Machine-learning estimates, not calculations

1. HfZrO4 in Pc, Be on Hf's site next to S on O's site, an ordered alloy: surrogate HSE06 (remark: shallow levels aren't counted) transition level (+4/+2) above E_v 1.85 eV
2. OZn, N–Lu complex (NO–LuZn): ML-estimated HSE06 (remark: shallow levels aren't counted) donor level (+1/0) above E_v 0.81 eV
3. 4H-CSi, Cu at an interstitial site neighboring a substitutional vanadium impurity at the Si site: ML-HSE06 (remark: shallow levels aren't counted) double acceptor level (-1/-2) above E_v 3.13 eV
4. InP, Sn–C complex (SnIn–CIn): surrogate HSE06 (remark: shallow levels aren't counted) transition level (+2/0) above E_v 0.99 eV
5. Si, O–Co complex (Oᵢ–Coᵢ): ML-HSE06 (remark: shallow levels aren't counted) donor level (+1/0) above E_v 1.11 eV
6. theta-Al₂O₃ in C2/m, Fe–S complex (Feᵢ–S_O): surrogate HSE06 (remark: shallow levels aren't counted) triple donor level (+3/+2) above E_v 0.78 eV
7. cubic diamond (C), S–Pt complex (SC–PtC): ML-predicted HSE06 (remark: shallow levels aren't counted) double acceptor level (-1/-2) above E_v 5.07 eV
8. beta-N₄Si₃ in P6₃/m, N–Mn complex (Nᵢ–Mnᵢ): ML-predicted HSE06 (remark: shallow levels aren't counted) donor level (+1/0) above E_v 2.01 eV
9. monoclinic HfO₂, Ni–F complex (Niᵢ–F_O): ML-estimated HSE06 (remark: shallow levels aren't counted) double donor level (+2/+1) above E_v 2.94 eV
10. h-BN in P6₃/mmc, P–Hf complex (PN–HfB): surrogate HSE06 (remark: shallow levels aren't counted) transition level (+1/-1) above E_v 3.53 eV
11. 2H-S₂W in P6₃/mmc, Zr–N complex (ZrW–NS): ML-HSE06 (remark: shallow levels aren't counted) double acceptor level (-1/-2) above E_v 0.86 eV
12. monoclinic O₂Zr, vanadium at an interstitial site neighboring the Zr vacancy: ML-predicted HSE06 (remark: shallow levels aren't counted) triple donor level (+3/+2) above E_v 0.67 eV
13. hafnon (HfO₄Si), vacancy–C complex (VSi–CO): ML-predicted HSE06 (remark: shallow levels aren't counted) transition level (+4/+3) above E_v 1.76 eV
14. cubic O₃Y₂ in Ia-3, Na–F complex (Naᵢ–F_O): surrogate HSE06 (remark: shallow levels aren't counted) transition level (+2/0) above E_v 4.64 eV
15. α-quartz GeO₂ in P3₁21, P–Mg complex (PO–MgGe): ML-predicted HSE06 (remark: shallow levels aren't counted) transition level (+1/-1) above E_v 3.63 eV
16. wurtzite AlN in P63mc, C on N's site next to interstitial vanadium (V, which isn't a vacancy): estimated HSE06 (remark: shallow levels aren't counted) acceptor level (0/-1) above E_v 5.12 eV